Surrogate-model predictions for materials that may not exist.

Rh3IrSi4 (Pm)
functional: ML-r²SCAN
cohesive energy: 6.11 eV/atom

Hf<sub>4</sub>Fe<sub>3</sub>Cu<sub>3</sub>Ag<sub>2</sub> (P-3m1)
functional: ML-r²SCAN
cohesive energy: 4.82 eV/atom

KBaHfWO<sub>5</sub>N (Imm2)
functional: ML-r²SCAN
cohesive energy: 6.35 eV/atom

In<sub>2</sub>GaAlP<sub>4</sub> (I-4)
functional: ML-r2SCAN+rVV10
cohesive energy: 3.75 eV/atom

SrCd<sub>4</sub>Se<sub>5</sub> (R-3m)
functional: ML-r2SCAN+rVV10
cohesive energy: 3.08 eV/atom

KLa<sub>4</sub>In<sub>2</sub>N<sub>3</sub> (R-3m)
functional: ML-r²SCAN
cohesive energy: 4.58 eV/atom

MgNb<sub>2</sub>B<sub>6</sub> (R-3c)
functional: ML-r²SCAN
cohesive energy: 6.34 eV/atom

HoMg2Pd2Zn2 (C2/m)
functional: ML-r²SCAN
cohesive energy: 3.21 eV/atom

La<sub>4</sub>Zr<sub>3</sub>O<sub>8</sub>S<sub>4</sub> (C2)
functional: ML-r²SCAN
cohesive energy: 6.92 eV/atom

BaSr<sub>4</sub>MgIn<sub>2</sub>O<sub>2</sub> (I-42m)
functional: ML-r2SCAN+rVV10
cohesive energy: 3.67 eV/atom

ScAl<sub>2</sub>InAgBi<sub>3</sub> (P3m1)
functional: ML-r2SCAN+rVV10
cohesive energy: 3.26 eV/atom

MgZn3Al4La4O16 (Pm)
functional: ML-r²SCAN
cohesive energy: 6.06 eV/atom

PtTeCl<sub>2</sub> (P-1)
functional: ML-r2SCAN+rVV10
cohesive energy: 3.48 eV/atom

Ba<sub>2</sub>Ir (P6<sub>3</sub>/mmc)
functional: ML-r2SCAN+rVV10
cohesive energy: 4.11 eV/atom

TiAs<sub>2</sub>O<sub>7</sub> (Pnn2)
functional: ML-r2SCAN+rVV10
cohesive energy: 4.97 eV/atom

Hf<sub>4</sub>NbTh<sub>3</sub> (Pmmm)
functional: ML-r²SCAN
cohesive energy: 6.09 eV/atom